Approximate values from a learned model (not calculations)

ML-r²SCAN+rVV10 run on Zn4PdHg (space group P4/mmm), (001) surface finished: surface energy = 0.71 J/m2
ML-r²SCAN run on Ti3N4 (space group Pnma), (100) surface plane finished: surface energy = 1.45 J/m2
ML-r²SCAN run on TiRhAcSrO6 (space group P4/nmm), (111) surface plane finished: surface energy = 1.61 J/m2
ML-r²SCAN run on CoNiBe2 (space group P4/mmm), (110) surface finished: surface energy = 2.88 J/m2
ML-r²SCAN run on Ba2Pt4InSn (space group P-3m1), (01-12) surface finished: surface energy = 0.82 J/m2
ML-r²SCAN+rVV10 run on TiGeSb (space group P4/nmm), (101) surface plane finished: surface energy = 1.40 J/m2
ML-r²SCAN run on Sc15FeO32 (space group Cm), (20-1) surface plane finished: surface energy = 0.95 J/m2
ML-r²SCAN run on Co8Ca3SrSi4Ge4 (space group Fmm2), (010) surface plane finished: surface energy = 1.06 J/m2